Compound & Symmetry & Method & Electronic density of states at the Fermi level N(E$_{F}$) [per eV per atom] \\
\hline
Ti7B10C2 & P-6m2 & ML-DFT-r2SCAN & 0.154 \\
Y$_{4}$Mn$_{6}$Ag$_{3}$Rh$_{3}$O$_{19}$ & Cmmm, #65 & ML-r2SCAN+U & 0.143 \\
Zr$_{2}$PtAl$_{3}$ & R-3m, #166 & ML-DFT-r2SCAN & 0.520 \\
Ce2Rh7Zn3 & P2/m & ML-DFT-r2SCAN & 0.81 \\
Pd$_{6}$Cu$_{5}$Al & Cmmm, #65 & ML-DFT-r2SCAN & 0.226 \\
MnNi$_{3}$B$_{4}$Pt$_{6}$Rh$_{2}$ & C2, #5 & ML-DFT-r2SCAN & 0.446 \\
Ti$_{3}$Zn$_{3}$Cu$_{2}$Pd$_{4}$Pt & I4/mmm, #139 & ML-DFT-r2SCAN & 0.472 \\
Ca$_{2}$Au$_{6}$Sn & P-3m1, #164 & ML-DFT-r2SCAN & 0.313 \\
La2Ge3Si & Fmmm & ML-DFT-r2SCAN & 0.527 \\
CsCa$_{2}$ & Pn-3m, #224 & ML-DFT-r2SCAN & 0.95 \\
Li$_{6}$Rh$_{5}$Sn & Immm, #71 & ML-DFT-r2SCAN & 0.518 \\
Pd$_{14}$AgZn & Amm2, #38 & ML-DFT-r2SCAN & 1.20 \\
Ca2AgGe4Al3 & P-4m2 & ML-DFT-r2SCAN & 0.242 \\
LaNi$_{2}$Rh$_{2}$ & P4/nmm, #129 & ML-DFT-r2SCAN & 0.77 \\
La$_{2}$Sb$_{6}$In & P-3m1, #164 & ML-DFT-r2SCAN & 0.392 \\
Y$_{2}$GeGa$_{2}$ & P4/mbm, #127 & ML-DFT-r2SCAN & 0.354 \\